Learned estimates of DFT results for possibly hypothetical materials (not calculations)

melt-quenched amorphous silicon lanthanum potassium oxynitride (Si0.53La0.36K0.11O1.352N0.202); ML-r2SCAN+rVV10 (remark: a learned potential made the glass); Young's modulus 74 GPa
monolayer GaSe on IrO2(110); ML-r2SCAN+rVV10 with HSE06 band edges (remark: this method failed a lab check); electron barrier 2.25 eV
CeLu3Te2S4 [Immm], interstitial Li; an ML model of the study of a defect (r2SCAN, against HSE06's band edges) (remark: further charges may be stable); defect's formation energy in mid-gap, under the growth that favours it -0.17 eV
Co(0001)/single-layer TiS3 contact; ML-r2SCAN+rVV10; unrelaxed work of separation 2.47 J/m²